Estimates for ideal, clean interfaces

{"formula": "monoclinic Pt3Si(11-1)/trigonal MgO2H2(0001) interface", "xc": "surrogate r2SCAN+rVV10", "remark": "this method failed a lab check: work of separation", "separation work [J m⁻²]": 0.5}
{"formula": "α-Ti3SiC2(0001)/tetragonal Hf2Ge(101) interface", "xc": "surrogate r2SCAN+rVV10", "separation work [J m⁻²]": 3.6}
{"formula": "tetragonal Sn(110)/cubic InP(110) interface", "xc": "surrogate r2SCAN+rVV10", "remark": "this method failed a lab check: work of separation", "separation work [J m⁻²]": 0.9}
{"formula": "rhombohedral perovskite LaCuO3(10-14)/cubic K2Se(110) interface", "xc": "surrogate r2SCAN+rVV10", "remark": "this method failed a lab check: work of separation", "separation work [J m⁻²]": 1}
{"formula": "hexagonal TiB2(10-11)/hexagonal Mo2GaC(0001) interface", "xc": "surrogate r2SCAN+rVV10", "separation work [J m⁻²]": 5}
{"formula": "Fm-3m ZrC(100) on C2/m SrBi2O4(100)", "xc": "surrogate r2SCAN+rVV10", "remark": "this method failed a lab check: work of separation", "separation work [J m⁻²]": 0.5}
{"formula": "TiAl3-type NbGa3(101)/NaCl-type TmN(100) interface", "xc": "surrogate r2SCAN+rVV10", "remark": "this method failed a lab check: work of separation", "separation work [J m⁻²]": 1.7}
{"formula": "HfO2(010) [Pbca]/orthorhombic CdP2(010) interface", "xc": "surrogate r2SCAN+rVV10", "separation work [J m⁻²]": 0.7}
{"formula": "tetragonal MnAl(001)/P-Ti3AlC(111) interface", "xc": "surrogate r2SCAN+rVV10", "separation work [J m⁻²]": 4.1}
{"formula": "CrB-type NiB(010)/tetragonal K2MgH4(001) interface", "xc": "surrogate r2SCAN+rVV10", "remark": "this method failed a lab check: work of separation", "separation work [J m⁻²]": 0.5}
{"formula": "cubic MgPd(111)/hexagonal Ru7B3(0001) interface", "xc": "surrogate r2SCAN+rVV10", "separation work [J m⁻²]": 3.5}
{"formula": "rhombohedral MgAl2Se4(0001)/cubic ZnS(111)B interface", "xc": "surrogate r2SCAN+rVV10", "separation work [J m⁻²]": 0.2}